1. orthorhombic Rb2AgNbS4 [Fddd], P on the S site (P(S)): ML-r2SCAN+rVV10 with HSE06 band edges (remark: further charges may be stable) (0/1−) CTL above the VBM 1.48 eV